Estimated by a model fitted to DFT

compound	system	method	remark	-2/-4 transition level relative to the CBM (downward) [eV]
polar orthorhombic HfO2	Lu_Hf-W_Hf complex	ML-HSE06	shallow levels aren't counted	0.81